compound; space group; theory; estimated energy gap [eV]
intermetallic FePt9; P4/m; ML-r2SCAN; 0.00
RbHg2Cd2As3; Pmmm; ML-r2SCAN+rVV10; 0.00
V2Si3Sb; P4mm; ML-PBEsol; 0.00
Ag16Zn8ZrSi7Te32; I-4; ML-r2SCANh; 1.59
ordered Cd0.5Zn0.5SiSb0.0625As1.9375; P1; ML-r2SCANh; 1.76
intermetallic WSc2; Pnn2; ML-r2SCAN; 0.00
BeSn2As2Pb; I212121; ML-r2SCAN; 0.00
lithium barium sulfide LiBaS; P4/nmm; ML-PBEsol; 0.00
Ag2TiO3; P6322; ML-r2SCAN; 1.39
intermetallic V5GaAl2; I4/mmm; ML-r2SCAN; 0.00
intermetallic Ni2RuGa3; P4/mmm; ML-r2SCAN; 0.00
Mg3In2WSe7S; R-3m; ML-TASK; 0.19